Surrogate-model predictions

Formula  Symmetry  Case  Theory  Result
ZrSiO4  I41/amd  As_O bound to a nearest-neighbour O vacancy carrying total charge +1, zircon-type  estimated r2SCAN  kinetic barrier to long-range diffusion 2.75 eV
θ-Al2O3  -  Mn_Al bound to a nearest-neighbour Al vacancy carrying total charge +1  estimated HSE06  migration barrier 3.12 eV
SiC  P63mc  P migration by the interstitial mechanism, 4H, charge +1  estimated HSE06  migration energy 1.62 eV
ZnS  F-43m  Bi migration by the interstitial mechanism, zinc-blende, charge +3  surrogate r2SCAN  kinetic barrier to long-range diffusion 1.29 eV